Task: estimate the ML model of the study of adsorption in HSE06 (starting from r2SCAN's structures) result for the (110) surface of Pd13S2 (P-1).
Answer: HSE06 ΔE_ads(S) -1.62 eV

Task: estimate the ML-DFT (r2SCAN) result for CrS6Ta2 (P-31m, #162).
Answer: plasma frequency ω_p 2.53 eV

Task: estimate the ML-r2SCAN+rVV10 result for amorphous Al0.71La0.15Ba0.14O0.63N0.53 (remark: a learned potential made the glass).
Answer: ΔE_f -2.37 eV atom⁻¹

Q: What does ML-DFT (r2SCAN) give for La2O2Se (P-3m1)?
A: The direction-averaged coefficient of linear thermal expansion (CLTE) at 300 K is 9.6 10⁻⁶/K.